BaAl5O7F3 [P3m1] was studied in ML-r²SCAN (remark: without LO-TO splitting), where its maximum zone-center phonon frequency (no LO-TO splitting) equals 903 1/cm.
Within ML-r²SCAN, Ho6InAuSe2S9 [R3m] (remark: without LO-TO splitting) is found to have a maximum zone-center phonon frequency (no LO-TO splitting) of 344 1/cm.
Within ML-r2SCAN+U, Gd2GeO5 [Pnma] (remark: without LO-TO splitting) is found to have a maximum zone-center phonon frequency (no LO-TO splitting) of 801 1/cm.
Within ML-r²SCAN, Zr5Ge4 (zirconium germanide) [Pnma] (remark: without LO-TO splitting) is found to have a maximum zone-center phonon frequency (no LO-TO splitting) of 277 1/cm.
Within ML-r2SCAN+rVV10, Pr3Au3As4 (praseodymium gold arsenide) [I-43d] (remark: without LO-TO splitting) is found to have a maximum zone-center phonon frequency (no LO-TO splitting) of 179 1/cm.
Ti3Si6Ni3Ru7 [P1] was studied in ML-r²SCAN (remark: without LO-TO splitting), where its maximum zone-center phonon frequency (no LO-TO splitting) equals 425 1/cm.
K3Ca2BiO6 (potassium calcium bismuth oxide) [C2/m] was studied in ML-r²SCAN (remark: without LO-TO splitting), where its maximum zone-center phonon frequency (no LO-TO splitting) equals 513 1/cm.
Zn2VClO7 [Pc] was studied in ML-r²SCAN (remark: without LO-TO splitting), where its maximum zone-center phonon frequency (no LO-TO splitting) equals 1064 1/cm.
Within ML-r²SCAN, Li3Gd(BO3)2 [P21/c] (remark: without LO-TO splitting) is found to have a maximum zone-center phonon frequency (no LO-TO splitting) of 1359 1/cm.
Within ML-r²SCAN, NiZnPdF6 (nickel zinc palladium fluoride) [P-31c] (remark: without LO-TO splitting) is found to have a maximum zone-center phonon frequency (no LO-TO splitting) of 493 1/cm.
Within ML-r2SCAN+U, RbAg2FeV2O8 [P-3] (remark: without LO-TO splitting) is found to have a maximum zone-center phonon frequency (no LO-TO splitting) of 921 1/cm.
SrMgCaAl2N4 [P2/m] was studied in ML-HSE (remark: without LO-TO splitting), where its maximum zone-center phonon frequency (no LO-TO splitting) equals 770 1/cm.